Machine-learning estimates:

Compound, Method, Electron injection barrier [eV]
film of Ir(001) on PbF2(110), ML-r2SCAN+rVV10 with HSE06 band edges, 2.92
film of Sr(111) on SrO(001), ML-r2SCAN+rVV10 with HSE06 band edges, 0.87